# Output of a DFT surrogate for known or invented materials (not first-principles results)

When La$_{2}$MgS$_{4}$ [R$\bar{3}$m, #166] is calculated with ML-r²SCAN + spin-orbit coupling, the r2SCAN band gap with spin-orbit coupling is 2.49 eV.